Surrogate-model predictions

ML-HSE06 run on 4H-SiC, complex of the Be-on-Si substitution and a single In atom replacing C at nearest-neighbour separation finished: binding energy with pair and constituents neutral = 3.75 eV
ML-HSE06 run on sapphire (Al2O3), complex of chlorine on the oxygen site and an extra, interstitial oxygen atom finished: energy gain upon Cl_O(+1) + O_i(+1) → Cl_O–O_i(+2) = -0.07 eV
ML-r2SCAN run on ZrO2 in P42/nmc, Au_int carrying total charge +1, tetragonal finished: migration barrier = 1.5 eV
estimated HSE06 run on monoclinic HfO2, Ta substituting for Hf beside a Nb atom occupying a Hf site finished: binding energy of the complex formed via Nb_Hf(-1) + Ta_Hf(0) → Nb_Hf–Ta_Hf(-1) = 0.14 eV
ML-HSE06 run on β-Ga2O3, complex of Sr substituting for Ga and the Te-on-O substitution at nearest-neighbour separation finished: energy released by the reaction Sr_Ga(-1) + Te_O(+2) → Sr_Ga–Te_O(+1) = 1.45 eV
surrogate r2SCAN run on GaN, F_int, q = +1, wurtzite finished: migration energy = 1.87 eV
ML-predicted r2SCAN run on wurtzite AlN, Ag atom at an interstitial site with charge 0 finished: diffusion barrier = 0.68 eV